Formula, Space group, Case, Theory, Remark, Result
La2VReSb2O12, P2_1, -, ML-DFT-r2SCAN, without LO-TO splitting, highest zone-center phonon frequency 909 cm⁻¹
Eu2SiTe4, P2_1/m, "Eu vacancy (Va_Eu) diffusion, ion charge: 2, path: the easiest", ML-r2SCAN on a learned potential's paths, -, migration barrier 1.11 eV